Calculated results with some random noise added

1. o-HfO2 (No. 29), (Mg_{Hf} + La_{Hf}) complex: approximate HSE06 (remark: the host may rearrange around La_Hf–Mg_Hf(+2); the host may rearrange around La_Hf(+1); the host may rearrange around Mg_Hf(+1)) binding energy (positive if they attract) (La_Hf(+1) + Mg_Hf(+1) → La_Hf–Mg_Hf(+2)) 0.7 eV
2. beta-Ga2O3 (No. 12), (Zn_{Ga} + C_{O}) complex: approximate HSE06 (remark: the host may rearrange around C_O–Zn_Ga(+5); C_O–Zn_Ga(+5) may not be converged) binding energy (positive if they attract) (C_O(+4) + Zn_Ga(+1) → C_O–Zn_Ga(+5)) 4.13 eV